Estimated by a model fitted to DFT

According to surrogate r²SCAN+rVV10, cubic ruthenium aluminide (110) grown on trigonal silica (10-10) (remark: this method failed a lab check: work of separation) has a work of separation per unit area of 2.71 J/m^2.
At the surrogate r²SCAN+rVV10 level, I4/mcm Ta2Si(101) on P6/mmm NbB2(0001) shows a work of separation per unit area of 4.68 J/m^2.
According to surrogate r²SCAN+rVV10, cubic trivanadium silicide (110) grown on rhombohedral PdCoO2 (0001) has a work of separation per unit area of 5.64 J/m^2.
At the surrogate r²SCAN+rVV10 level, cubic silicon (111) grown on orthorhombic SrGa2Te4 (010) shows a work of separation per unit area of 0.84 J/m^2.
According to surrogate r²SCAN+rVV10, orthorhombic Ba2ZnBi2 (010) grown on hexagonal cadmium sulfide (11-20) has a work of separation per unit area of 0.92 J/m^2.
At the surrogate r²SCAN+rVV10 level, cubic LaRh2 (110) grown on cubic magnesium stannide (110) (remark: this method failed a lab check: work of separation) shows a work of separation per unit area of 2.39 J/m^2.
According to surrogate r²SCAN+rVV10, cubic Mg3NF3 (100) grown on orthorhombic strontium hafnate (101) has a work of separation per unit area of 2.55 J/m^2.
At the surrogate r²SCAN+rVV10 level, anti-ThCr2Si2-type Gd2BiO2 (001) grown on bcc molybdenum (110) shows a work of separation per unit area of 2.95 J/m^2.